Rough figures, taken from calculations and perturbed at random

- hexagonal BN, (V<sub>B</sub>–Be<sub>B</sub>) defect complex: approximate HSE06 hybrid DFT (remark: Be_B–v_B can rearrange into a lower defect; v_B can rearrange into a lower defect) pairing energy for Be<sub>B</sub>[−] + V<sub>B</sub>[0] → (Be<sub>B</sub>-V<sub>B</sub>)[−] (positive means attraction) 1.03 eV
- rock-salt MgO, (N<sub>O</sub>–B<sub>Mg</sub>) defect complex: approximate HSE06 hybrid DFT pairing energy for B<sub>Mg</sub>[−] + N<sub>O</sub>[−] → (B<sub>Mg</sub>-N<sub>O</sub>)[2−] (positive means attraction) 1.59 eV
- orthorhombic HfO<sub>2</sub> in Pca2<sub>1</sub>, orthorhombic, (Ti<sub>Hf</sub>–N<sub>O</sub>) defect complex: approximate HSE06 hybrid DFT trap level E<sub>t</sub> − E<sub>v</sub> (5−/3−) 5.97 eV
- wurtzite AlN in P63mc, B on Al's site next to S on N's site: approximate HSE06 hybrid DFT trap level E<sub>t</sub> − E<sub>v</sub> (−/+) 5.07 eV
- monoclinic ZrO2 in P21/c, Al on Zr's site next to F on O's site: approximate HSE06 hybrid DFT pairing energy for Al<sub>Zr</sub>[−] + F<sub>O</sub>[+] → (Al<sub>Zr</sub>-F<sub>O</sub>)[0] (positive means attraction) 0.89 eV
- 4H-SiC in P63mc, O on C's site next to O on C's site: approximate HSE06 hybrid DFT trap level E<sub>t</sub> − E<sub>v</sub> (0/2+) 1.41 eV
- α-Al2O3 in R-3c, N on O's site next to interstitial H: approximate HSE06 hybrid DFT pairing energy for N<sub>O</sub>[−] + H<sub>i</sub>[+] → (N<sub>O</sub>-H<sub>i</sub>)[0] (positive means attraction) 2.23 eV
- cubic GaP, (S<sub>P</sub>–N<sub>P</sub>) defect complex: approximate HSE06 hybrid DFT (remark: the host may rearrange around N_P–S_P(-1)) pairing energy for N<sub>P</sub>[0] + S<sub>P</sub>[+] + 2 e⁻ → (N<sub>P</sub>-S<sub>P</sub>)[−] (positive means attraction) 0.21 eV
- wurtzite GaN, Cl<sub>i</sub> migration, q=-1: approximate r2SCAN meta-GGA 2D migration barrier in the (0 0 1) plane 1.39 eV
- α-Ge, (Li<sub>i</sub>–V<sub>Ge</sub>) defect complex: approximate HSE06 hybrid DFT (remark: the atom fills the vacancy) trap depth E<sub>c</sub> − E<sub>t</sub> (2−/−) 0.11 eV
- Ga2O3 in C2/m, Mg migration by the interstitial mechanism, β-phase, charge +2: approximate HSE06 hybrid DFT migration energy along [0 1 0] 0.75 eV
- monoclinic ZrHfO<sub>4</sub> in Pc, monoclinic, (Y<sub>Zr</sub>–Ta<sub>Hf</sub>) defect complex, alloy with ordered site occupancy: approximate HSE06 hybrid DFT pairing energy for Ta<sub>Hf</sub>[+] + Y<sub>Zr</sub>[−] → (Ta<sub>Hf</sub>-Y<sub>Zr</sub>)[0] (positive means attraction) -0.13 eV